Estimated by a model fitted to DFT

ML-predicted HSE06 gives the Li-Al pair (Li_{Si}–Al_{Si}) in alpha-quartz SiO2 [P3221] a pairing energy (Al_{Si}^1- + Li_{Si}^3- -> (Al_{Si}–Li_{Si})^4-, positive if bound) of -2.41 eV.
ML-estimated HSE06 gives the vacancy-I pair (V_{S}–I_{S}) in cubic ZnS a pairing energy (neutral defects, positive if bound) of 1.17 eV.
ML-HSE06 predicts that the vacancy-W pair (V_{In}–W_{Ga}) in CuAu-type In0.5Ga0.5As (an ordered alloy) has a pairing energy (W_{Ga}^2+ + V_{In}^1- -> (W_{Ga}–V_{In})^1+, positive if bound) of 0.78 eV.
estimated HSE06 gives the Sr-Ba pair (Sr_{Hf}–Ba_{Hf}) in m-HfO2 a pairing energy (neutral defects, positive if bound) of 1.71 eV.
ML-HSE06 gives the Cr-F pair (Cr_{i}–F_{O}) in β-Ga2O3 [C2/m] a pairing energy (F_{O}^1+ + Cr_{i}^1+ -> (F_{O}–Cr_{i})^2+, positive if bound) of -0.38 eV.
estimated HSE06 gives the F-As pair (F_{Si}–As_{Si}) in 4H-SiC [P63mc] a pairing energy (As_{Si}^1+ + F_{Si}^2- -> (As_{Si}–F_{Si})^1-, positive if bound) of 1.6 eV.
estimated HSE06 predicts that the Cu-Ca pair (Cu_{i}–Ca_{Ga}) in wurtzite GaN has a pairing energy (Ca_{Ga}^1- + Cu_{i}^1+ -> (Ca_{Ga}–Cu_{i})^0, positive if bound) of 0.89 eV.
surrogate HSE06 gives interstitial C next to interstitial Cu in zinc-blende SiGe [F-43m] (an ordered alloy) a pairing energy (EF at the VBM, positive if bound) of 0.61 eV.
ML-estimated HSE06 gives the N-Mg pair (N_{O}–Mg_{Zn}) in wurtzite ZnO [P63mc] a pairing energy (neutral defects, positive if bound) of 0.01 eV.
ML-predicted HSE06 gives In on Si's site next to N on Si's site in beta-Si3N4 [P63/m] a pairing energy (EF at the VBM, positive if bound) of 1.39 eV.
ML-HSE06 predicts that the vacancy-Li pair (V_{P}–Li_{In}) in zinc-blende InP [F-43m] has a pairing energy (neutral defects, positive if bound) of 2.43 eV.
ML-estimated HSE06 predicts that interstitial Cl next to interstitial H in wurtzite AlN [P63mc] has a pairing energy (Cl_{i}^1- + H_{i}^1- -> (Cl_{i}–H_{i})^2-, positive if bound) of -0.03 eV.
ML-estimated HSE06 predicts that S on C's site next to Ti on C's site in C [Fd-3m] has a pairing energy (S_{C}^1+ + Ti_{C}^0 -> (S_{C}–Ti_{C})^1+, positive if bound) of 0.97 eV.
estimated HSE06 predicts that F on O's site next to Zn on Sn's site in α-SnO [P4/nmm] has a pairing energy (F_{O}^1+ + Zn_{Sn}^2- -> (F_{O}–Zn_{Sn})^1-, positive if bound) of 0.69 eV.
estimated HSE06 gives the O-P pair (O_{i}–P_{O}) in monoclinic ZrO2 a pairing energy (P_{O}^1+ + O_{i}^2- -> (P_{O}–O_{i})^1-, positive if bound) of 2.02 eV.
estimated HSE06 predicts that O on Ge's site next to a vacancy of O in alpha-quartz GeO2 [P3121] has a pairing energy (O_{Ge}^1- + V_{O}^0 -> (O_{Ge}–V_{O})^1-, positive if bound) of 2.5 eV.
surrogate HSE06 predicts that the Y-Si pair (Y_{B}–Si_{N}) in BN [F-43m] has a pairing energy (EF at the CBM, positive if bound) of -0.02 eV.
surrogate HSE06 predicts that the Zr-N pair (Zr_{Si}–N_{O}) in HfSiO4 [I41/amd] has a pairing energy (neutral defects, positive if bound) of 0.07 eV.
ML-HSE06 predicts that the Zn-Fe pair (Zn_{Ga}–Fe_{Ga}) in InGaZnO4 [P2/m] (an ordered alloy) has a pairing energy (neutral defects, positive if bound) of 0.37 eV.
estimated HSE06 predicts that Sn on Cu's site next to interstitial N in Cu2O [Pn-3m] has a pairing energy (EF at the CBM, positive if bound) of 0.4 eV.
estimated HSE06 gives Hf on Ga's site next to Ti on Ga's site in zinc-blende GaAs [F-43m] a pairing energy (Hf_{Ga}^1+ + Ti_{Ga}^0 -> (Hf_{Ga}–Ti_{Ga})^1+, positive if bound) of 0.06 eV.
estimated HSE06 gives the Ga-Cl pair (Ga_{W}–Cl_{S}) in 2H-WS2 [P63/mmc] a pairing energy (Cl_{S}^1+ + Ga_{W}^2- -> (Cl_{S}–Ga_{W})^1-, positive if bound) of 1.62 eV.
ML-estimated HSE06 predicts that the Y-B pair (Y_{Ti}–B_{Ti}) in anatase TiO2 [I41/amd] has a pairing energy (Fermi level at the host's own trapped hole's level, positive if bound) of 0.69 eV.
estimated HSE06 predicts that W on Al's site next to interstitial O in α-Al2O3 [R-3c] has a pairing energy (neutral defects, positive if bound) of 3.28 eV.
estimated HSE06 predicts that Re on Mo's site next to interstitial O in 2H-MoS2 [P63/mmc] has a pairing energy (neutral defects, positive if bound) of 0.02 eV.
ML-HSE06 gives the Ta-Cd pair (Ta_{Hf}–Cd_{Zr}) in ordered Hf0.5Zr0.5O2 [Pc] (an ordered alloy) a pairing energy (Cd_{Zr}^2- + Ta_{Hf}^0 -> (Cd_{Zr}–Ta_{Hf})^2-, positive if bound) of 0.19 eV.
surrogate HSE06 gives the In-Ag pair (In_{Si}–Ag_{Si}) in diamond cubic Si [Fd-3m] a pairing energy (Ag_{Si}^1+ + In_{Si}^1- -> (Ag_{Si}–In_{Si})^0, positive if bound) of 1.37 eV.
estimated HSE06 predicts that the vacancy-W pair (V_{O}–W_{In}) in c-In2O3 has a pairing energy (neutral defects, positive if bound) of 0.15 eV.